Machine-learning estimates, not calculations

* rutile SnO2, nearest-neighbour configuration of substitutional Sb on the Sn site and a single Ca atom replacing Sn: ML-predicted HSE06 Fermi-level-dependent binding energy at the valence band's top -0.05 eV
* SiGe, ordered as zinc blende (the real alloy is random), B at a site normally held by Si in the first coordination shell of an interstitial Cu atom: ML-estimated HSE06 E_B (neutral) 1.61 eV
* wurtzite AlN, C_Al substitutional defect with the H interstitial as its nearest neighbour: ML-HSE06 equilibrium binding energy at mid-gap 2.05 eV
* wurtzite GaN, -3 state of P_Ga + V_Ga complex: ML-r2SCAN energy barrier for diffusion (excluding formation) 3.12 eV
* HfZrO4 (Pc), 1NN complex of the Mg_Zr substitutional defect with Ge at a site normally held by Hf, an ordered alloy: ML-HSE06 neutral binding energy 0.79 eV
* 4H-SiC (P63mc), nearest-neighbour pair of Cl occupying one C site and the Cl-on-C substitution: ML-predicted HSE06 stabilization energy of the pair in Cl_C(-1) + Cl_C(-1) → Cl_C–Cl_C(-2) 0.63 eV
* orthorhombic Si2N2O, Co(i)(+2): ML-estimated r2SCAN kinetic barrier to long-range diffusion 0.44 eV
* monoclinic HfO2 (P21/c), first-neighbour pair formed by one Si atom in place of a host O atom and one H atom in an interstitial position: ML-estimated HSE06 binding energy (positive if they attract) (Si_O(+6) + H_i(+1) → Si_O–H_i(+7)) -1.27 eV
* C (Fd-3m), interstitial Cr with charge 0, diamond-cubic: ML-r2SCAN energy barrier for diffusion (excluding formation) 2.79 eV
* 2H-WSe2 (P63/mmc), Cu substituting for W and the O_Se substitutional defect side by side: ML-HSE06 complex binding energy, Cu_W(0) + O_Se(0) → Cu_W–O_Se(0) 0.29 eV
* InGaZnO4 (P2/m), interstitial K next to interstitial vanadium (V, which isn't a vacancy), an ordered alloy: ML-predicted HSE06 binding energy (positive if they attract) (K_i(+1) + vanadium_i(+1) → K_i–vanadium_i(+2)) -0.14 eV
* θ-Al2O3, interstitial Cu and one Ta atom in place of a host Al atom on neighbouring sites: surrogate HSE06 neutral-state association energy 1.55 eV
* zinc-blende InP, substitutional Ge on the In sublattice paired with Ge at an In site: ML-estimated HSE06 binding energy (positive if they attract) (Fermi level at the valence band's top) -0.35 eV
* α-quartz SiO2, nearest-neighbour configuration of Nb substituting for Si and P at a site normally held by Si: ML-HSE06 (remark: shallow levels aren't counted) ε(+2/+1) referenced to the valence band edge 3.37 eV
* bulk hexagonal BN, C_B-Ga_B pair: ML-estimated HSE06 (remark: shallow levels aren't counted) 0/-1 ionization level above the VBM 4.72 eV
* β-Si3N4, nearest-neighbor pair of iodine replacing a nitrogen atom and substitutional beryllium on the silicon sublattice: ML-HSE06 (remark: shallow levels aren't counted) +1/0 charge-state transition energy above the VBM 0.61 eV